A fitted model's guesses for real and hypothetical materials (not calculations):

With ML-r2SCAN with HSE06 band edges, we obtain for the interface between PdSn3 and β-Ga2O3 (-201) (remark: this method failed a lab check) a barrier height ΦBn of 0.65 eV.
With ML-r2SCAN with HSE06 band edges, we obtain for ScPt3 on O-terminated diamond(001) (remark: this method failed a lab check) a barrier height ΦBn of 3.60 eV.
With ML-r2SCAN with HSE06 band edges, we obtain for the interface between MoB and ZnS (110) (remark: this method failed a lab check) a barrier height ΦBn of 1.37 eV.
With ML-r2SCAN with HSE06 band edges, we obtain for YPt3 on α-Ga2O3(11-20) (remark: this method failed a lab check) a barrier height ΦBn of 0.89 eV.
With ML-r2SCAN with HSE06 band edges, we obtain for the interface between HfB2 and Ge (110) (remark: this method failed a lab check) a barrier height ΦBn of 0.46 eV.
With ML-r2SCAN with HSE06 band edges, we obtain for IrGe on AlN(000-1) (remark: this method failed a lab check) a barrier height ΦBn of 2.76 eV.
With ML-r2SCAN with HSE06 band edges, we obtain for the interface between ScSb and BP (001) (remark: this method failed a lab check) a barrier height ΦBn of 0.90 eV.
With ML-r2SCAN with HSE06 band edges, we obtain for LaRh3 on InGaAs2(001) (remark: this method failed a lab check) a barrier height ΦBn of -0.25 eV.
Calculations on the interface between Ni5Ga3 and CdS (10-10) with ML-r2SCAN with HSE06 band edges (remark: this method failed a lab check) yield a barrier height ΦBn of 0.29 eV.
With ML-r2SCAN with HSE06 band edges, we obtain for the interface between VIr and InAlP2 (001) (remark: this method failed a lab check) a barrier height ΦBn of 1.04 eV.
With ML-r2SCAN with HSE06 band edges, we obtain for W5Si3 on 3C-SiC(001) (remark: this method failed a lab check) a barrier height ΦBn of 0.49 eV.
With ML-r2SCAN with HSE06 band edges, we obtain for the interface between Sb and c-BN (001) (remark: this method failed a lab check) a barrier height ΦBn of 3.11 eV.
Calculations on the interface between V3Si and 4H-SiC (0001) with ML-r2SCAN with HSE06 band edges (remark: this method failed a lab check) yield a barrier height ΦBn of 0.93 eV.
With ML-r2SCAN with HSE06 band edges, we obtain for the interface between Ti3Au and AlGaN2 (0001) (remark: this method failed a lab check) a barrier height ΦBn of 0.76 eV.
With ML-r2SCAN with HSE06 band edges, we obtain for WB on 4H-SiC(0001) (remark: this method failed a lab check) a barrier height ΦBn of 1.40 eV.
With ML-r2SCAN with HSE06 band edges, we obtain for NbH2 on ZnS(110) (remark: this method failed a lab check) a barrier height ΦBn of 1.38 eV.
Calculations on VNi3 on AlAs(001) with ML-r2SCAN with HSE06 band edges (remark: this method failed a lab check) yield a barrier height ΦBn of 0.97 eV.
With ML-r2SCAN with HSE06 band edges, we obtain for the interface between ReB2 and InP (110) (remark: this method failed a lab check) a barrier height ΦBn of 0.12 eV.
With ML-r2SCAN with HSE06 band edges, we obtain for HfRu on β-Ga2O3(100) (remark: this method failed a lab check) a barrier height ΦBn of 0.14 eV.
With ML-r2SCAN with HSE06 band edges, we obtain for the interface between MoP and ZnO (0001) (remark: this method failed a lab check) a barrier height ΦBn of -0.11 eV.
With ML-r2SCAN with HSE06 band edges, we obtain for the interface between ZrZn2 and diamond (110) (remark: this method failed a lab check) a barrier height ΦBn of 4.23 eV.
With ML-r2SCAN with HSE06 band edges, we obtain for ErAu2 on c-BN(110) (remark: this method failed a lab check; 4f levels left out) a barrier height ΦBn of 2.31 eV.
With ML-r2SCAN with HSE06 band edges, we obtain for the interface between ScB2 and InAlP2 (001) (remark: this method failed a lab check) a barrier height ΦBn of 0.93 eV.
With ML-r2SCAN with HSE06 band edges, we obtain for the interface between LuB2 and GaSb (110) (remark: this method failed a lab check) a barrier height ΦBn of 0.34 eV.